Pb3Mo on amorphous HfO2 | ML-r2SCAN (remark: a learned potential made the glass) | unrelaxed Wad 0.31 J/m²
SnPd7Au4 (P-1) | ML-r2SCAN | unscreened plasma frequency 4.70 eV
ZrSiS–ML BiOCl interface | ML-r2SCAN+rVV10 | work per unit area to rigidly separate the interface 0.23 J/m²
rhombohedral BaGeF6(11-20) grown on trigonal SrGeTeO6(0001) | ML-r2SCAN+rVV10 with HSE06 band edges | valence band offset Ev(film) − Ev(substrate) -4.13 eV
a-In0.61Si0.29W0.1Ox | ML-r2SCAN+rVV10 (remark: a learned potential made the glass) | formation energy -2.21 eV per atom
Rh host with Mo solute at T = 700 K | ML-r2SCAN | segregation free energy at grain boundaries (ΔF_seg) -0.16 eV
AuGa2/ZnTe(001) Schottky junction | ML-r2SCAN | interfacial energy per unit area (γ_int) 0.58 J/m²
(100) monoclinic NaTmW2S8 surface (P2/c, No. 13) | ML-r2SCAN | surface energy γ 0.12 J/m²
TiAl2CrMo5Pt2C4 (Fddd) | ML-r2SCAN | estimated E_gap 0.00 eV
tetragonal MnTa2O6 (I4, No. 79) | ML-r2SCAN+U (remark: without LO-TO splitting) | highest-frequency Γ mode without LO–TO splitting 889 cm⁻¹
Ge/AlPSb (37.5% Sb) heterojunction, strained to Si0.75Ge0.25 (001) | ML-HSE06 with spin–orbit coupling (remark: this method failed a lab check) | conduction band offset Ec(second layer) − Ec(first layer) -0.36 eV
amorphous Zn0.7Zr0.3O1.3 on InGaP2 | ML-r2SCAN with hybrid band edges (remark: a learned potential made the glass; this method failed a lab check) | conduction band offset Ec(insulator) − Ec(semiconductor) 0.44 eV
(110) monoclinic SrLaScS4 surface (P2/m, No. 10), from the bulk band edges | ML-r2SCAN+rVV10 | ionization potential (IP) 5.48 eV
Y4N3Ba (R-3m), (01-15) surface | ML-r2SCAN | vacuum work function 2.48 eV
monoclinic Fe4Co3Tc3O22 (Pc, No. 7) | ML-r2SCAN+U | conduction-band effective mass 8.6 mₑ
(001) monoclinic Li2CeO3 surface (C2/m, No. 12) | ML-r2SCAN | surface energy γ 0.59 J/m²
monoclinic K4BaSrSnP4 (P21/c, No. 14), neutral missing barium atom (V_Ba), Ba-rich | ML-r2SCAN+rVV10 | defect formation enthalpy ΔHf 4.41 eV
rhombohedral As3B4 (R-3m, No. 166) | ML-LDA | shear modulus G 56 GPa
(10-12) hexagonal Ca5CuSn3 surface (P63/mcm, No. 193) | ML-r2SCAN | vacuum work function 3.14 eV
(010) orthorhombic CaBr2O6 surface (Pnma, No. 62), from the bulk band edges | ML-HSE06 | ionization potential (IP) 8.81 eV
hexagonal V (P63/mmc, No. 194), Zn at infinite dilution | ML-r2SCAN | solution enthalpy referenced to the pure solute element -0.06 eV
tetragonal Sn3O4 (P42/mbc, No. 135), chromium incorporated on the oxygen sublattice (Cr_O), in the growth that favours it most | ML-r2SCAN with HSE06 band edges (remark: further charges may be stable) | formation energy ΔEf with the Fermi level at the center of the bandgap 3.44 eV
tetragonal MgZnTe2 (P-4m2, No. 115), magnesium self-interstitial (Mg_i), in the growth that favours it most | ML-r2SCAN+rVV10 with HSE06 band edges (remark: further charges may be stable) | formation energy ΔEf with the Fermi level at the center of the bandgap 1.59 eV
Pm-3m BaSnO3(110) on P42/mnm MgF2(100) | ML-r2SCAN+rVV10 with HSE06 band edges | valence band offset Ev(film) − Ev(substrate) 3.16 eV
Sn (I41/amd), dilute V solute | ML-r2SCAN | solution enthalpy referenced to the pure solute element 0.86 eV
hexagonal Cu2Y3Au3 (P63/mcm, No. 193) | ML-r2SCAN | estimated E_gap 0.00 eV
rhombohedral Ca2Ti7O16 (R-3, No. 148), calcium diffusion via vacancies, ion charge: 2, path: the easiest | ML-HSE06 on a learned potential's paths | activation energy for migration 1.16 eV
tetragonal Cu2ZnSiTe4 (I-42m, No. 121), aluminum incorporated on the zinc sublattice (Al_Zn), in the growth that favours it most | ML-r2SCAN+rVV10 with HSE06 band edges (remark: further charges may be stable) | formation energy ΔEf with the Fermi level at the center of the bandgap 0.68 eV
Fd-3m TiW(110) [bcc (110)] on P4/mcc TaTe4(100) | ML-r2SCAN+rVV10 (remark: this method failed a lab check) | work of separation 2.18 J/m²
Ni2Co2SeS7 (Pm) | ML-PBEsol | B0 115 GPa
MgO (P63mc), Sb on O's site | ML-HSE06 (remark: further charges may be stable) | charge-state transition level (1+/0) referenced to the VBM 2.84 eV
amorphous Nb64Ir13Hf12Ti11 oxide | ML-r2SCAN+rVV10 (remark: a learned potential made the glass) | formation energy -2.87 eV per atom